ML estimates (not simulated directly)

[ML-r2SCAN+rVV10] KCeI4 (space group C2/m): predicted band gap = 1.1 eV